{"compound": "TiFeIr3Zn3", "space_group": "Pm", "method": "ML-DFT-r2SCAN", "total magnetic moment per atom [μ_B/atom]": 0.001}
{"compound": "Li7Rh4Ir2B8", "space_group": "Pm", "method": "ML-DFT-r2SCAN", "predicted band gap including spin-orbit coupling [eV]": 0.00}
{"compound": "Cd6NP2I3", "space_group": "C2/m", "method": "ML-r²SCAN+SOC", "linear spin-splitting coefficient for holes [eV Å]": 0.0000}
{"compound": "In2AlCrSe6", "space_group": "C2/c", "method": "ML-r²SCAN+rVV10", "predicted V(∂Eg^dir/∂V) [eV]": -1.83}